Formula  Symmetry  System  Method  Remark  Result
junction between InAs0.5P0.5 and Hg0.25Mg0.75S (substrate: InP(001))  -  -  ML-HSE06 + SOC  this method failed a lab check  conduction band offset of the second layer with respect to the first layer 0.4 eV
thallium gadolinium tungsten oxide (TlGdW2O8)  C2/c, No. 15  (100) facet  ML-DFT (r2SCAN)  -  surface energy γ 0.4 J/m2
Pnma Cr3C(010) on P63/mmc MoTe2(0001)  -  -  ML-r2SCAN+rVV10  this method failed a lab check  ideal work of separation 1.9 J/m2
AgGaGe2S6  Pnma, No. 62  -  ML-r2SCAN+rVV10  -  mh* 2.4 m_e
strontium beryllium arsenide (SrBe2As2)  P-3m1, No. 164  (01-11) facet, from the bulk band edges  ML-hybrid DFT (HSE06)  -  E_vac − E_VBM 3.7 eV
potassium neodymium sulfide (KNdS2)  R-3m, No. 166  Pm on the Nd site  ML-r2SCAN+rVV10 with HSE06 band edges  further charges may be stable; 4f levels left out  (+/0) defect level above the top of the valence band 0.0 eV
Fm-3m KCl(100) on Fd-3m Ge(111)  -  -  ML-r2SCAN+rVV10 with HSE06 band edges  -  valence band offset of the film with respect to the substrate -3.8 eV
BaCa2MnMo2PtO12  P2/c  -  ML-DFT (r2SCAN)  -  mh* 8 m_e
Na3BaScZrSb4  P1, No. 1  -  ML-hybrid DFT (HSE06)  -  predicted E_gap 1.1 eV
MgScFe4Ni10Au2  I4/m, No. 87  -  ML-DFT (r2SCAN)  -  predicted E_gap 0.0 eV
Cu2ZnGeSe2S2  Fmm2, No. 42  -  ML-r2SCANh  -  predicted E_gap 1.1 eV
Sr-Ca-Ag compound SrCaAg3  P321, No. 150  -  ML-DFT (r2SCAN)  -  plasma frequency 3.5 eV
a-Nb0.52W0.48O2.74  -  -  ML-r2SCAN+rVV10  a learned potential made the glass  volumetric mass density 4.5 g/cm^3
Co15Mn69Nb9Ta7 metallic glass  -  -  ML-DFT (r2SCAN)  a learned potential made the glass; the modulus is about 15% above a fully relaxed glass's  Young's modulus E 116 GPa
a-Ti0.33Y0.25Si0.21Ta0.21O1.98  -  -  ML-hybrid DFT (HSE06)  a learned potential made the glass  predicted bandgap with tail states 4.5 eV
amorphous B65C32H3 at 2.360 g/cm³  -  -  ML-r2SCAN+rVV10  a learned potential made the glass  Young's modulus E 322 GPa
Cs3AlF6  P21/c  F vacancy  ML-r2SCAN with HSE06 band edges  further charges may be stable  (0/-) defect level above the top of the valence band 8.1 eV
W-Zn compound WZn  Pm-3m, No. 221  (221) facet  ML-DFT (r2SCAN)  -  workfunction 4.5 eV
Y6Sc4Tl3Cu3Se18  Cmcm, No. 63  -  ML-r2SCAN+rVV10  -  mh* 1.0 m_e
C15H14ClN5O4 (001)  C2/c, No. 15  -  ML-r2SCAN+rVV10  -  surface energy γ 0.1 J/m2
a-As14Ge27Se46Te13  -  -  ML-r2SCAN with HSE06's shift  a learned potential made the glass; this method failed a lab check  predicted Tauc gap 1.2 eV
calcium manganese sulfide (Ca3Mn2S7)  Cmc21, No. 36  (110) facet, from the bulk band edges  ML-DFT (r2SCAN)  -  E_vac − E_VBM 5.8 eV
lead calcium selenide (Pb3CaSe4)  Cmmm, No. 65  -  ML-r2SCAN+rVV10  -  me* 0.17 m_e
Ca2BiInO6  P21/c  Bi vacancy  ML-r2SCAN with HSE06 band edges  further charges may be stable  (+/0) defect level above the top of the valence band 1.8 eV
Ca3MgPd  Cm  -  ML-DFT (r2SCAN)  -  predicted E_gap 0.0 eV
K-In compound K2In7  P-3m1, No. 164  -  ML-DFT (r2SCAN)  -  G 12 GPa
Ta(110) on ZnF2(110)  -  -  ML-r2SCAN+rVV10 with HSE06 band edges  -  n-type barrier height 1.4 eV
lanthanum yttrium sulfide (LaY3S6)  P21/m, No. 11  -  ML-DFT (r2SCAN)  -  static εr 15
silver hafnium fluoride (Ag2HfF6)  P21/c, No. 14  -  ML-DFT (r2SCAN)  -  mh* 14 m_e
strontium gold phosphide (SrAu2P4)  Fddd, No. 70  -  ML-DFT (r2SCAN)  -  electronic dielectric constant 12
a-SiAlOxNy (Si:Al = 59:41, O:N = 63:37)  -  -  ML-DFT (r2SCAN)  a learned potential made the glass  energy of formation (E_form) -2.2 eV per atom
magnesium gold fluoride (MgAuF6)  R-3, No. 148  -  ML-DFT (r2SCAN)  -  me* 13 m_e